Q: What does ML-r2SCAN give for the V<sub>Ag</sub><sup>0</sup> defect in Ag<sub>3</sub>RbAs<sub>2</sub>S<sub>4</sub> in C2/m (Ag-rich)?
A: The defect formation energy is 0.6 eV.

Q: What does ML-r2SCAN give for the V<sub>Hf</sub><sup>0</sup> defect in ordered Hf<sub>0.5</sub>Ti<sub>1.5</sub>Cu in P4mm (Hf-rich)?
A: The defect formation energy is 3.0 eV.